InGaAs₂ covered by amorphous Nd₀.₇Al₀.₃O₁.₅ by ML-r2SCAN with hybrid band edges (remark: a learned potential made the glass; this method failed a lab check; 4f levels left out) → electron barrier 2.80 eV
Si covered by amorphous Hf₀.₆Nd₀.₄O₁.₈ by ML-r2SCAN with hybrid band edges (remark: a learned potential made the glass; this method failed a lab check; 4f levels left out) → electron barrier 1.69 eV
InGaAs₂ covered by amorphous InScO₃ by ML-r2SCAN with hybrid band edges (remark: a learned potential made the glass; this method failed a lab check) → electron barrier 0.93 eV
amorphous Hf0.8Ga0.2O1.38N0.35 on 4H-SiC by ML-r2SCAN with hybrid band edges (remark: a learned potential made the glass; this method failed a lab check) → electron barrier 0.36 eV